ML estimates for materials that may not exist (not calculations)

## a-La0.6Al0.4O1.5/SiGe heterojunction
ML-r²SCAN with hybrid band edges results
remark: a learned potential made the glass; this method failed a lab check
electron barrier: 2.40 eV